Surrogate-model predictions for materials that may not exist.

crystal & symmetry & system & theory & remark & result \\
\hline
La36W5TeO72 & P-1 & - & ML-r2SCAN with spin–orbit coupling & - & CB spin splitting 0.0 meV \\
MgS/AlP0.1875As0.8125 interface (substrate: GaAs(001)) & - & - & ML-HSE06 with spin–orbit coupling & - & predicted energy gap of the first layer 4.53 eV \\
Co3Sn2O2 & R-3m & neutral Co vacancy, Co-rich & ML-DFT-r2SCAN & - & total magnetic moment change ΔM -1.21 μ_B \\
MgO(100)/AlGaN2(010) [wurtzite (10-10)] junction, fit 2 & - & - & ML-r2SCAN+rVV10 & - & closest atomic contact across the interface 2.04 Å \\
Ag3Bi4O12 & Im-3 & - & ML-DFT-r2SCAN & - & position of the reflectivity dip 533 nm \\
LiAlP2Se6 & P-31c & - & ML-r2SCAN shifted to the HSE06 gap & - & birefringence Δn at 589 nm 0.50 \\
B-type pentoxide-structured Ta2O5(110)–Ni(111) interface & - & - & ML-r2SCAN+rVV10 & this method failed a lab check & equilibrium contact angle 116 degrees \\
MgInO3 & P63cm & - & ML-r2SCAN+U and HSE06 & - & maximum longitudinal piezoelectric coefficient d_33* 4.0 pC/N \\